Crystal & Space group & System & Method & Remark & Result \\
\hline
Y$_8$Mg & I$\bar{4}$2m & - & ML-r²SCAN & - & plasma frequency 1.6 eV \\
TiSeO$_4$·2H$_2$O & R3 & - & ML-r²SCAN & - & formation energy from the elements -1.5 eV per atom \\
Zn0.375Mg0.625S/Al0.25Ga0.75As0.8125Sb0.1875 on ZnTe(001) & - & - & ML-HSE06 + SOC & this method failed a lab check & ΔE$_v$ (Zn$_{0.375}$Mg$_{0.625}$S relative to Al$_{0.25}$Ga$_{0.75}$As$_{0.8125}$Sb$_{0.1875}$) -1.9 eV \\
Si/Al$_x$Ga$_{1-x}$As (x = 0.3125) grown on Ge(110) & - & - & ML-HSE06 + SOC & this method failed a lab check & ΔE$_c$ (Al$_{0.3125}$Ga$_{0.6875}$As relative to Si) 0.6 eV \\
MgTe/Zn0.375Cd0.625Te on CdTe(001) & - & - & ML-HSE06 + SOC & this method failed a lab check & ΔE$_v$ (MgTe relative to Zn$_{0.375}$Cd$_{0.625}$Te) -0.8 eV \\
TiAlN$_2$(001) [rock salt (100)]/Nb$_4$AlC$_3$(0001) stack & - & - & ML-r²SCAN+rVV10 & this method failed a lab check & work of separation W$_{sep}$ 2.9 J m-2 \\
Pm-3m ErMg(100) on Pm-3m Sr3BiN(110), fit 2 & - & - & ML-r²SCAN+rVV10 with HSE06 band edges & this method failed a lab check; 4f levels left out & Schottky barrier Φ$_n$ 0.1 eV \\
GeWO5 & P21 & - & ML-r²SCAN+rVV10 & - & bulk modulus B$_0$ 71 GPa \\
Zn$_2$Ga$_8$Al & C2/m & neutral missing aluminum atom (VAl), aluminum chemical potential at its upper limit & ML-r²SCAN & - & defect formation energy 0.3 eV \\
La$_6$Zn$_5$Si & Cmc2$_1$ & neutral missing lanthanum atom (VLa), lanthanum chemical potential at its upper limit & ML-r²SCAN & - & defect formation energy 1.9 eV \\
ordered Mg$_{0.25}$Zn$_{0.75}$S & P$\bar{4}$3m & zinc-site aluminum (AlZn) & ML-DD-RSH-CAM & further charges may be stable & (+/0) level relative to the valence band maximum 4.3 eV \\
Y(0001) contact to ML BiOBr & - & - & ML-r²SCAN+rVV10 & - & rigid work of separation 1.7 J m-2 \\
LaInSn$_3$Se$_5$ & Pm & selenium-site nitrogen (NSe), at the chemical potential limit most favorable to the defect & ML-r²SCAN with HSE06 band edges & further charges may be stable & formation energy (E$_F$ = E$_g$/2) 1.9 eV \\
Ga$_4$Si$_4$C$_7$ & R3 & (02$\bar{2}$1)-oriented surface & ML-r²SCAN & - & IP 5.0 eV \\
amorphous Sb11Te81Se8 & - & - & ML-r²SCAN with HSE06's shift & a learned potential made the glass; this method failed a lab check & predicted Tauc gap 0.5 eV \\
Sc$_8$CuZn$_2$ & C2/m & - & ML-r²SCAN & - & bulk modulus B$_0$ 68 GPa \\
ThIr$_3$Ga$_2$ & P6/mmm & - & ML-r²SCAN & - & plasma frequency 5.5 eV \\
Ac$_2$BRhN$_4$ & P1 & (1$\bar{1}$0)-oriented surface, from the bulk band edges & ML-r²SCAN & - & IP 3.0 eV \\
BaPd$_2$O$_4$ & P2$_1$/m & (010)-oriented surface, from the bulk band edges & ML-HSE & - & IP 5.7 eV \\
CoPd3Se8 & C2/m & - & ML-r²SCAN+rVV10 & - & formation energy from the elements -0.3 eV per atom \\
Zr$_4$IrC$_2$ & Cmcm & - & ML-r²SCAN & - & shear modulus of elasticity 98 GPa \\
Ba$_3$Ge$_2$Bi$_3$ & C2/m & - & ML-r²SCAN+rVV10 & - & plasma frequency 2.8 eV \\
HgIn4As4Se & R3m & O on As's site & ML-HSE & further charges may be stable & (0/-) level relative to the valence band maximum 0.6 eV \\
Ta$_2$Nb$_2$Pt & I4/mmm & - & ML-r²SCAN & - & shear modulus of elasticity 73 GPa \\
KVO$_3$·H$_2$O & Pnma & - & ML-r²SCAN & - & bulk modulus B$_0$ 28 GPa \\
CaMn2SnP4O14 & P-1 & - & ML-HSE & - & predicted electronic band gap 4.0 eV \\
In$_x$Al$_{1-x}$N (x = 0.1875)/Al$_x$Ga$_{1-x}$N (x = 0.5) grown on GaN(10$\bar{1}$0) & - & - & ML-HSE06 + SOC & this method failed a lab check & ΔE$_c$ (Al$_{0.5}$Ga$_{0.5}$N relative to In$_{0.1875}$Al$_{0.8125}$N) 0.2 eV \\
NaLiCuP & Pmn2$_1$ & (001)-oriented surface & ML-r²SCAN & - & IP 2.3 eV \\
InGa3Te4 & I422 & Te on Ga's site, in the growth that favours it most & ML-r²SCAN with HSE06 band edges & further charges may be stable & formation energy (E$_F$ = E$_g$/2) 1.4 eV \\
N in Cu at 700 K & - & - & ML-r²SCAN & - & grain boundary segregation free energy -0.6 eV \\
Ca$_3$CdSn$_2$O$_8$ & P2$_1$/m & - & ML-HSE & - & predicted electronic band gap 3.4 eV \\
Cs$_5$Ta$_4$ReAu$_8$ & Imm2 & (011)-oriented surface & ML-r²SCAN & - & surface energy per unit area 0.3 J m-2 \\